Surrogate-model predictions

Pm-3m NbIr3(111) grown on P-3m1 SrMg2Bi2(0001) / ML-r²SCAN+rVV10 (remark: this method failed a lab check: work of separation) / work of separation W_sep: 2.12 J/m²
Pm-3m scandium trialuminide (100) grown on Fd-3m LaPt2(100) / ML-r²SCAN+rVV10 / work of separation W_sep: 3.46 J/m²
I4/mcm Co2B(101) on I4/mmm Bi2O2Se(101) / ML-r²SCAN+rVV10 (remark: this method failed a lab check: work of separation) / work of separation W_sep: 1.27 J/m²
P6/mmm titanium diboride (0001) grown on Cmcm SrSn(001) / ML-r²SCAN+rVV10 / work of separation W_sep: 2.17 J/m²